Machine-learning estimates, not calculations

Q: What does ML-predicted r2SCAN+rVV10 give for the Si-terminated pentatungsten trisilicide (110) (W5Si3 structure)/lead(111) interface (remark: this method has passed no lab check, and failed one on pairs that react)?
A: The work of separation is 1.15 J m⁻².

Q: What does ML-predicted r2SCAN+rVV10 give for BaAg2(011) (Imma)/zirconium pentatelluride (010) (Cmcm)?
A: The work of separation is 1 J m⁻².

Task: estimate the ML-predicted r2SCAN+rVV10 result for tantalum diboride (10-11) (P6/mmm)/platinum(100) (Fm-3m).
Answer: work of separation 4.73 J m⁻²

Task: estimate the ML-predicted r2SCAN+rVV10 result for yttrium monosilicide (001) (Cmcm)/gold(110) (Fm-3m).
Answer: work of separation 2.89 J m⁻²

Q: What does ML-predicted r2SCAN+rVV10 give for aluminum(100) (Fm-3m)/zirconium trialuminide (101) (I4/mmm)?
A: The work of separation is 2.54 J m⁻².

Task: estimate the ML-predicted r2SCAN+rVV10 result for hafnium ditelluride (0001) (P-3m1)/indium(101) (I4/mmm).
Answer: work of separation 0.46 J m⁻²

Q: What does ML-predicted r2SCAN+rVV10 give for Ta2Ni(110) (I4/mcm)/zinc telluride (100) (F-43m) (remark: this method failed a lab check: work of separation)?
A: The work of separation is 2.55 J m⁻².

Q: What does ML-predicted r2SCAN+rVV10 give for YPd3(111) (Pm-3m)/ZrIr3(111) (Pm-3m)?
A: The work of separation is 4.4 J m⁻².

Task: estimate the ML-predicted r2SCAN+rVV10 result for P63/mmc Cd(0001) on C2/c ZrMo2O8(20-1) (remark: this method failed a lab check: work of separation).
Answer: work of separation 0.51 J m⁻²

Task: estimate the ML-predicted r2SCAN+rVV10 result for AuZn(110) (Pm-3m)/molybdenum disilicide (101) (I4/mmm).
Answer: work of separation 2.58 J m⁻²

Q: What does ML-predicted r2SCAN+rVV10 give for I4/mmm Mn3Ga(001) on Pm-3m TiRu(100)?
A: The work of separation is 4.21 J m⁻².

Task: estimate the ML-predicted r2SCAN+rVV10 result for Cmc21 Bi2SiO5(100) on I4/mmm Ba4Sb2O(001).
Answer: work of separation 1.4 J m⁻²

Task: estimate the ML-predicted r2SCAN+rVV10 result for P21/m TaS3(10-2) on P21/m Nb2Se3(10-1).
Answer: work of separation 0.36 J m⁻²

Task: estimate the ML-predicted r2SCAN+rVV10 result for tungsten(111) (Pm-3n)/cobalt aluminide (111) (Pm-3m).
Answer: work of separation 6.86 J m⁻²

Task: estimate the ML-predicted r2SCAN+rVV10 result for the tin dioxide (100) (rutile structure)/gold(111) interface (remark: this method failed a lab check: a work of adhesion's change between two substrates).
Answer: work of separation 0.78 J m⁻²

Task: estimate the ML-predicted r2SCAN+rVV10 result for copper(100) (Fm-3m)/cadmium oxide (100) (Fm-3m) (remark: this method failed a lab check: work of separation).
Answer: work of separation 1.47 J m⁻²

Task: estimate the ML-predicted r2SCAN+rVV10 result for Fe3Al2Si4(010) (Cmcm)/zirconium trialuminide (101) (I4/mmm).
Answer: work of separation 3.08 J m⁻²

Q: What does ML-predicted r2SCAN+rVV10 give for dinickel germanide (100) (Pnma)/barium hexafluorotitanate (10-10) (R-3m) (remark: this method failed a lab check: work of separation)?
A: The work of separation is 0.53 J m⁻².

Task: estimate the ML-predicted r2SCAN+rVV10 result for Ni3Sn4(001) (C2/m)/chromium antimonide (0001) (P6_3/mmc).
Answer: work of separation 1.82 J m⁻²

Task: estimate the ML-predicted r2SCAN+rVV10 result for LaPd3(111) (Pm-3m)/trititanium aluminide (20-21) (P6_3/mmc).
Answer: work of separation 3.23 J m⁻²

Task: estimate the ML-predicted r2SCAN+rVV10 result for Fm-3m GeTe(111) on Cmc21 Ag5SbS4(110).
Answer: work of separation 0.67 J m⁻²

Q: What does ML-predicted r2SCAN+rVV10 give for the N-terminated tantalum nitride (11−21) (ε-TaN structure)/cobalt(0001) interface (remark: this method has passed no lab check, and failed one on pairs that react)?
A: The work of separation is 3.37 J m⁻².

Q: What does ML-predicted r2SCAN+rVV10 give for dysprosium(0001) (P6_3/mmc)/Pd3Sn(111) (Pm-3m)?
A: The work of separation is 3.21 J m⁻².

Q: What does ML-predicted r2SCAN+rVV10 give for P4/nmm LaOCl(001) on Pm-3m ScF3(100)?
A: The work of separation is 0.59 J m⁻².